Approximate values from a learned model for real and hypothetical materials:

formula & symmetry & case & theory & remark & result \\
\hline
MoNbO$_{6}$Co & P-1, No. 2 & - & ML-DFT (r2SCAN) & - & direction-averaged phonon thermal conductivity of the isotopically pure crystal at room temperature from the Boltzmann transport equation with r2SCAN 4.8 W/(m·K) \\
InSc$_{3}$ZrSr$_{2}$O$_{10}$ & P4$_{2}$/n, No. 86 & neutral V$_{\mathrm{O}}$ center, O-rich conditions & ML-DFT (r2SCAN) & - & defect formation energy 4.84 eV \\
K$_{3}$B$_{12}$H$_{12}$Cl & R-3m, No. 166 & - & ML-DFT (r2SCAN) & - & effective hole mass 3.4 mₑ \\
monolayer BiOBr in contact with Al (110) & - & - & ML-r2SCAN+rVV10 with HSE06 band edges & this method failed a lab check & E$_{c}$ − E$_{F}$ at the interface -0.51 eV \\